Estimated by a model fitted to DFT

CrO2(101) [P4_2/mnm] on ScGe(111) [Cmcm]
functional: estimated r2SCAN+rVV10
interface separation energy: 2.83 J m⁻²

Co(0001) coating on Pd-terminated delafossite-structured PdCoO2(0001)
functional: estimated r2SCAN+rVV10
remark: this method has passed no lab check, and failed one on pairs that react
work of interfacial separation per unit area: 4.91 J m⁻²

AlP(100) [F-43m] on Ca2PI(10-14) [R-3m]
functional: estimated r2SCAN+rVV10
interface separation energy: 1.03 J m⁻²

RuO2(110) [P4_2/mnm] on Ti2GaC(0001) [P6_3/mmc]
functional: estimated r2SCAN+rVV10
interface separation energy: 5.58 J m⁻²

Sr4As2O(001) [I4/mmm] on MgIn2S4(100) [Fd-3m]
functional: estimated r2SCAN+rVV10
interface separation energy: 0.85 J m⁻²

MnIr(110) [P4/mmm] on BeSe(110) [F-43m]
functional: estimated r2SCAN+rVV10
remark: this method failed a lab check: work of separation
interface separation energy: 1.68 J m⁻²

Pm-3m TiIr3(110) on P42/mnm SnO2(110)
functional: estimated r2SCAN+rVV10
remark: this method failed a lab check: work of separation
interface separation energy: 2.07 J m⁻²

Sn(100) [I4_1/amd] on TaN(10-10) [P-6m2]
functional: estimated r2SCAN+rVV10
interface separation energy: 1.03 J m⁻²